Approximate values from a learned model for known or invented materials.

ML-r²SCAN run on crystalline Mo3AlC4 on amorphous HfSiO4 (remark: a learned potential made the glass; this method failed a lab check) finished: effective work function = 4.30 eV
ML-r²SCAN run on a-HfSiO4 with a crystalline W3Pt overlayer (remark: a learned potential made the glass; this method failed a lab check) finished: effective work function = 4.59 eV
ML-r²SCAN run on a-HfSiO4 with a CrHf overlayer, with 4.5 O/nm² at the interface (remark: a learned potential made the glass; this method failed a lab check) finished: effective work function = 3.97 eV
ML-r²SCAN run on a-Al2O3 with an YZr overlayer (remark: a learned potential made the glass; this method failed a lab check) finished: effective work function = 3.44 eV
ML-r²SCAN run on a-Al2O3 with a Zr overlayer (remark: a learned potential made the glass; this method failed a lab check) finished: effective work function = 3.69 eV
ML-r²SCAN run on a-ZrO2 with a crystalline AlWC2 overlayer, with 7 O/nm² at the interface (remark: a learned potential made the glass; this method failed a lab check) finished: effective work function = 3.98 eV
ML-r²SCAN run on a-ZrO2 with a SrPb overlayer (remark: a learned potential made the glass; this method failed a lab check) finished: effective work function = 3.54 eV
ML-r²SCAN run on AlNb on amorphous HfO2 with 4.5 O/nm² between them (remark: a learned potential made the glass; this method failed a lab check) finished: effective work function = 3.83 eV
ML-r²SCAN run on Ir3Lu on amorphous Al2O3 with 2 O/nm² between them (remark: a learned potential made the glass; this method failed a lab check) finished: effective work function = 4.37 eV
ML-r²SCAN run on a-Al2O3 with a crystalline MoPd overlayer (remark: a learned potential made the glass; this method failed a lab check) finished: effective work function = 4.63 eV
ML-r²SCAN run on a-SiO2 with a MgSc overlayer (remark: a learned potential made the glass; this method failed a lab check) finished: effective work function = 3.34 eV
ML-r²SCAN run on a-ZrO2 with an Ir3Ni overlayer (remark: a learned potential made the glass; this method failed a lab check) finished: effective work function = 4.76 eV
ML-r²SCAN run on a-Al2O3 with a largely disordered PtAl overlayer (remark: a learned potential made the glass; this method failed a lab check) finished: effective work function = 4.25 eV
ML-r²SCAN run on a-ZrO2 with an Os3Hf overlayer (remark: a learned potential made the glass; this method failed a lab check) finished: effective work function = 4.13 eV
ML-r²SCAN run on a-HfSiO4 with a Ba3Co overlayer (remark: a learned potential made the glass; this method failed a lab check) finished: effective work function = 3.61 eV
ML-r²SCAN run on a-HfSiO4 with a largely disordered HfNi overlayer (remark: a learned potential made the glass; this method failed a lab check) finished: effective work function = 3.93 eV